{"formula": "LaPd3Al5", "sg": "Cmcm", "xc": "ML-DFT-r2SCAN", "imaginary dielectric function ε2 (interband only) at 2 eV": 11.8}
{"formula": "orthorhombic Hf14Mg19Ga13Ag", "sg": "C222", "xc": "ML-DFT-r2SCAN", "imaginary dielectric function ε2 (interband only) at 1 eV": 39.8}
{"formula": "LuTa14RhO38", "sg": "P-6c2", "case": "at 300 K", "xc": "ML-DFT-r2SCAN", "lattice thermal conductivity κL for 100 nm grains [W/(m K)]": 1.66}
{"formula": "monoclinic Mg2CO4", "sg": "C2/m", "case": "interstitial H", "xc": "ML-r²SCAN, against HSE06's band edges", "deepest defect transition level, from the nearer of the VBM and CBM [eV]": 2.93}
{"formula": "tetragonal Sr4TlAgF14", "sg": "I4/mcm", "xc": "ML-DFT-r2SCAN", "Poisson's ratio σ": 0.311}
{"formula": "Ti4ZrCCo4", "sg": "R3m", "xc": "ML-DFT-r2SCAN", "energy gain of the FM state over the most stable alternative spin configuration [meV per magnetic atom]": 0}
{"formula": "hexagonal La3MgAlS7", "sg": "P63", "xc": "ML-r²SCAN+rVV10", "speed of longitudinal sound waves [km s⁻¹]": 4.90}
{"formula": "Ti2Pd8Ge", "sg": "Immm", "xc": "ML-DFT-r2SCAN", "stiffness matrix element C66 [GPa]": 84.9}